Output of a DFT surrogate for materials that may not exist.

Compound, Symmetry, Method, E_CB2 − E_CB1 [eV]
Cs1 S3 Sc1 Zn1, #160, ML-r2SCAN+rVV10, 0.4
Bi1 Co1 O6 Se1, #163, ML-r2SCAN+U, 0.3
Eu1 Ga1 O3, #74, ML-r²SCAN, 0.1
H1 I1 N2 Sr4, #166, ML-r²SCAN, 0.2
Pt1 Se12 Sn3 Sr4, #83, ML-r²SCAN, 0.1
ordered YAgTe1.5S0.5, #2, ML-r2SCAN+rVV10, 0.2
RbCaTeBr, R3m, ML-r2SCAN+rVV10, 1.5
Be1 F4 Li1 Rb1, #173, ML-r²SCAN, 1.7
Li3La5Hf5Ag2O20, P4/nmm, ML-r²SCAN, 0.2
K2TiF5, Pnma, ML-r2SCAN+U, 0.0
Br3 Cs1 Na2, #36, ML-r2SCAN+rVV10, 1.2
F8 Ge1 Ir2, #12, ML-r2SCAN+rVV10, 0.9
Ba2 Bi2 Sr2 Te1, #139, ML-r2SCAN+rVV10, 0.3
H20 I1 N1 O3 Si24, #1, ML-r2SCAN+rVV10, 0.1
CsKO, R3m, ML-r2SCAN+rVV10, 2.1
F8 Ga1 H18 N2, #2, ML-r2SCAN+rVV10, 2.5
Pd(AsO4)(OH), P-1, ML-r²SCAN, 0.3
Bi2 Ca1 Sr1 Zn1, #36, ML-r2SCAN+rVV10, 0.6
Ga1 O6 Y3, #36, ML-r²SCAN, 1.0
stillwellite-type BaBAsO5, -, ML-r²SCAN, 1.3
La7 O15, #8, ML-r²SCAN, 2.3
Br1 Fr1 H1 I1, #6, ML-r2SCAN+rVV10, 0.9
Ba2MgH6, P63mc, ML-r2SCAN+rVV10, 0.2
C4H9NbO3, #19, ML-r2SCAN+rVV10, 0.0